These calculated values have been blurred a little, so none is exact

{"compound": "CdTe", "space_group": "F-43m", "system": "Mg migration by the vacancy mechanism, zinc-blende, on Cd's site, paired with a vacancy of Cd, charge -2", "method": "approximate r2SCAN", "activation energy for migration (in all three dimensions) [eV]": 0.84}
{"compound": "ZnSe", "space_group": "F-43m", "system": "migration of interstitial C, zinc-blende, charge 0, unpaired electrons: 2", "method": "approximate r2SCAN", "remark": "If the spin changes on the way, to 0 unpaired electrons, the barrier in r2SCAN could be as low as 0.99 eV; If the spin changes on the way, to 0 unpaired electrons, the barrier in HSE06 could be as low as 0.88 eV; In r2SCAN, in the smaller cell, this record's own spin lies at only 0.86 eV at the highest saddle of the path with 0 unpaired electrons", "migration energy (in all three dimensions) [eV]": 1.45}
{"compound": "GaSb", "space_group": "F-43m", "system": "W interstitial carrying total charge 0, zinc-blende", "method": "approximate HSE06", "remark": "At the highest saddle the closed shell isn't the lowest electronic state; If the spin changes on the way, to 2 unpaired electrons, the barrier in r2SCAN in the smaller cell could be as low as 1.24 eV; In r2SCAN, in the smaller cell, this record's own spin lies at only 1.50 eV at the highest saddle of the path with 2 unpaired electrons; If the spin changes on the way, to 4 unpaired electrons, the barrier in HSE06 could be as low as 1.10 eV", "migration barrier (in all three dimensions) [eV]": 1.99}
{"compound": "La2O3", "system": "P interstitial in the -1 charge state, hexagonal", "method": "approximate HSE06", "migration barrier (within the (0 0 1) plane) [eV]": 1.38}
{"compound": "fcc copper", "space_group": "Fm-3m", "system": "vanadium–vacancy pair moving on the copper sublattice", "method": "approximate DFT-r2SCAN", "barrier to long-range migration in three dimensions [eV]": 0.43}
{"compound": "TaC", "system": "Pt_Ta bound to a nearest-neighbour Ta vacancy, rock-salt", "method": "approximate r2SCAN", "remark": "The search reached its limit of time before it had tried every likely hop, so a lower path is likelier than usual; The lowest form has the vacancy as far from the guest as the definition allows, so they may repel, and be kept together only by the definition", "migration barrier (in all three dimensions) [eV]": 4.23}
{"compound": "HfO2", "space_group": "P21/c", "system": "Sn_int(+4), monoclinic", "method": "approximate r2SCAN", "migration barrier (within the (-1 0 2) plane) [eV]": 2.51}
{"compound": "SiO2", "space_group": "P3221", "system": "C migration by the vacancy mechanism, α-quartz, on O's site, paired with a vacancy of O, charge 0, unpaired electrons: 2", "method": "approximate r2SCAN", "remark": "The r2SCAN search in the smaller supercell gave a path whose top lies 0.2 eV above this path's highest saddle in that same cell", "migration barrier (in all three dimensions) [eV]": 4.33}
{"compound": "GaN", "system": "Sb interstitial, q = +3, wurtzite", "method": "approximate r2SCAN", "remark": "In r2SCAN another form that isn't compact lies up to 0.1 eV below the one that the barrier counts from", "rate-limiting migration barrier (within the (0 0 1) plane) [eV]": 1.33}
{"compound": "zinc-blende BAs", "system": "C interstitial carrying total charge 0, unpaired electrons: 2", "method": "approximate r2SCAN", "remark": "If the spin changes on the way, to 0 unpaired electrons, the barrier in r2SCAN could be as low as 0.84 eV; If the spin changes on the way, to 0 unpaired electrons, the barrier in HSE06 could be as low as 0.78 eV", "migration barrier (in all three dimensions) [eV]": 0.92}
{"compound": "orthorhombic YF3", "system": "interstitially diffusing O in charge state 0", "method": "approximate r2SCAN", "migration barrier (in all three dimensions) [eV]": 1.04}
{"compound": "ZrSiO4", "space_group": "I41/amd", "system": "Au migration by the interstitial mechanism, zircon-type, charge -1", "method": "approximate HSE06", "migration barrier (along [0 0 1]) [eV]": 0.06}
{"compound": "TiO2", "space_group": "P42/mnm", "system": "diffusing Cl interstitials [-1], rutile", "method": "approximate r2SCAN", "remark": "r2SCAN's barrier changed by +0.42 eV from the smaller supercell to the larger, so it may not be converged in the cell's size; In r2SCAN another form that isn't compact lies up to 0.5 eV below the one that the barrier counts from", "energy barrier for diffusion (excluding formation) (in all three dimensions) [eV]": 1.34}
{"compound": "CaF2", "space_group": "Fm-3m", "system": "Be migration by the vacancy mechanism, fluorite-type, on Ca's site, paired with a vacancy of Ca, charge -2", "method": "approximate r2SCAN", "activation energy for migration (in all three dimensions) [eV]": 1.41}
{"compound": "wurtzite BeO", "system": "-1 state of interstitial P atoms", "method": "approximate HSE06", "migration barrier (in all three dimensions) [eV]": 0.91}
{"compound": "LaAlO3", "space_group": "R-3c", "system": "Ni interstitial with charge +1, rhombohedral, unpaired electrons: 1", "method": "approximate r2SCAN", "migration energy (in all three dimensions) [eV]": 1.78}
{"compound": "AlN", "space_group": "P63mc", "system": "W(i) in charge state +2, wurtzite, unpaired electrons: 2", "method": "approximate r2SCAN", "migration barrier (within the (0 0 1) plane) [eV]": 1.55}
{"compound": "AlAs", "space_group": "F-43m", "system": "Te on the As site paired with a As vacancy in the +2 charge state, zinc-blende", "method": "approximate HSE06", "remark": "The guest and the vacancy have formal charges of one sign, so they may repel, and be kept together only by the definition", "migration barrier (in all three dimensions) [eV]": 2.48}
{"compound": "Al2O3", "system": "Si atom at an interstitial site carrying total charge +4, θ-phase", "method": "approximate r2SCAN", "remark": "In r2SCAN a form with the displaced host atom further from the guest, or the host further rearranged, lies up to 0.2 eV below the lowest compact form", "energy barrier for diffusion (excluding formation) (along [0 1 0]) [eV]": 1.48}
{"compound": "HfSiO4", "space_group": "I41/amd", "system": "interstitial Cu [+2], zircon-type, unpaired electrons: 1", "method": "approximate r2SCAN", "migration enthalpy (along [0 0 1]) [eV]": 0.56}
{"compound": "bulk 2H-WS2", "system": "interstitial Ni atom in the 0 charge state", "method": "approximate HSE06", "migration barrier (within the (0 0 1) plane) [eV]": 0.71}
{"compound": "Ni", "space_group": "Fm-3m", "system": "In_Ni–V_Ni complex, fcc", "method": "approximate r2SCAN", "migration barrier (in all three dimensions) [eV]": 0.94}
{"compound": "4H-SiC", "system": "0 state of interstitial Mo atoms", "method": "approximate r2SCAN", "remark": "The lowest form's or the saddle's largest moves, in the smaller cell and then in HSE06, add up to over 0.8 Å, so HSE06's value is less sure; If the spin changes on the way, to 2 unpaired electrons, the barrier in r2SCAN could be as low as 3.34 eV", "long-range migration barrier (within the (0 0 1) plane) [eV]": 3.51}
{"compound": "bixbyite Sc2O3", "system": "interstitial Br atom [+1]", "method": "approximate r2SCAN", "kinetic barrier to long-range diffusion (in all three dimensions) [eV]": 1.75}
{"compound": "C", "system": "substitutional Ge on the C sublattice diffusing with a C vacancy, q = -2, diamond-cubic", "method": "approximate HSE06", "diffusion barrier (in all three dimensions) [eV]": 8.43}
{"compound": "LiTaO3", "system": "Sb atom at an interstitial site in the +5 charge state, rhombohedral", "method": "approximate r2SCAN", "kinetic barrier to long-range diffusion (within the (0 0 1) plane) [eV]": 3.54}
{"compound": "GaP", "space_group": "F-43m", "system": "diffusing Pt interstitials, q = 0, zinc-blende", "method": "approximate HSE06", "kinetic barrier to long-range diffusion (in all three dimensions) [eV]": 0.73}
{"compound": "BN", "system": "Si atom at an interstitial site in the +2 charge state, zinc-blende", "method": "approximate r2SCAN", "migration barrier (in all three dimensions) [eV]": 4.78}
{"compound": "hcp Ti", "system": "Ag_Ti bound to a nearest-neighbour Ti vacancy", "method": "approximate r2SCAN", "migration barrier (within the (0 0 1) plane) [eV]": 0.76}
{"compound": "InGaAs2", "system": "Au(i) in the +1 charge state, ordered zinc-blende", "method": "approximate r2SCAN", "migration barrier (within the (0 0 1) plane) [eV]": 0.12}
{"compound": "ZnO", "system": "interstitially diffusing C with charge +2, wurtzite", "method": "approximate r2SCAN", "kinetic barrier to long-range diffusion (within the (0 0 1) plane) [eV]": 1.26}
{"compound": "Al", "space_group": "Fm-3m", "system": "F migration by the interstitial mechanism, fcc", "method": "approximate r2SCAN", "energy barrier for diffusion (excluding formation) (in all three dimensions) [eV]": 0.57}